Surrogate-model predictions

Fm-3m Pb(100) on Pnma PtSi(100) was studied in surrogate r2SCAN+rVV10, where its W<sub>sep</sub> equals 1.76 J/m^2.
Within surrogate r2SCAN+rVV10, TiAlN<sub>2</sub>(001) [P4/mmm] [rock salt (100)]/Y<sub>2</sub>C<sub>3</sub>(100) [I-43d] is found to have a W<sub>sep</sub> of 1.9 J/m^2.
Within surrogate r2SCAN+rVV10, LaRh<sub>2</sub>(100) [Fd-3m]/La<sub>4</sub>Ti<sub>3</sub>O<sub>12</sub>(10-14) [R-3] (remark: this method failed a lab check: work of separation) is found to have a W<sub>sep</sub> of 1.89 J/m^2.
Within surrogate r2SCAN+rVV10, TmAu(100) [Pm-3m]/TiSi(210) [Pnma] is found to have a W<sub>sep</sub> of 2.66 J/m^2.